Estimated by a model fitted to DFT

## 4H-SiC, silver dopant on a silicon site neighboring a gallium dopant on a carbon site
surrogate HSE results
binding energy (positive if they attract) (Ag_Si(-1) + Ga_C(0) → Ag_Si–Ga_C(-1)): 1.61 eV

## GaN, yttrium dopant on a gallium site neighboring a nitrogen self-interstitial
estimated HSE results
binding energy (positive if they attract) (Y_Ga(0) + N_i(+1) → Y_Ga–N_i(+1)): 0.03 eV

## monoclinic ZrO2 in P21/c, F on O's site next to Si on O's site
surrogate HSE results
binding energy (positive if they attract) (F_O(+1) + Si_O(+2) → F_O–Si_O(+3)): -0.01 eV

## alpha-Al2O3 in R-3c, W on Al's site next to Zn on Al's site
surrogate HSE results
binding energy (positive if they attract) (W_Al(-2) + Zn_Al(-1) → W_Al–Zn_Al(-3)): -0.67 eV

## hexagonal La₂O₃, manganese dopant on a lanthanum site neighboring a nitrogen dopant on an oxygen site
estimated HSE results
binding energy (positive if they attract) (Mn_La(0) + N_O(+2) → Mn_La–N_O(+2)): 1.38 eV

## diamond (C), substitutional oxygen neighboring nitrogen at an interstitial site
estimated HSE results
binding energy (positive if they attract) (O_C(0) + N_i(0) → O_C–N_i(0)): 4.41 eV

## HfZrO4 in Pc, Mg on Zr's site next to Si on Hf's site, an ordered alloy
estimated HSE results
binding energy (positive if they attract) (Fermi level at the conduction band's bottom): -0.22 eV

## diamond cubic Si in Fd-3m, Ta on Si's site next to interstitial O
ML-HSE results
binding energy (positive if they attract) (between neutral defects): 0.31 eV

## cubic In₂O₃, carbon dopant on an indium site neighboring cobalt at an interstitial site
surrogate HSE results
binding energy (positive if they attract) (C_In(+1) + Co_i(+1) → C_In–Co_i(+2)): 0.84 eV

## MgO in Fm-3m, Al on Mg's site next to In on Mg's site
ML-predicted HSE results
binding energy (positive if they attract) (Al_Mg(+1) + In_Mg(0) → Al_Mg–In_Mg(+1)): 0.06 eV

## low quartz (SiO₂), beryllium dopant on a silicon site neighboring chromium at an interstitial site
ML-estimated HSE results
binding energy (positive if they attract) (Be_Si(-2) + Cr_i(0) → Be_Si–Cr_i(-2)): 0.74 eV

## ZnO, chlorine dopant on an oxygen site neighboring an indium dopant on a zinc site
ML-estimated HSE results
binding energy (positive if they attract) (Fermi level at the conduction band's bottom): -0.79 eV